Estimated by a model fitted to DFT

Task: estimate the ML-estimated HSE06 result for a nearest-neighbor pair of a Li atom at an interstitial site and substitutional Se on the C sublattice in C (Fd-3m).
Answer: binding energy (Fermi level at mid-gap) 0.84 eV

Task: estimate the ML-HSE06 result for a complex of a Se_Si substitution and Y substituting for Si in diamond cubic Si.
Answer: fixed-charge binding energy (q = 0) 1.48 eV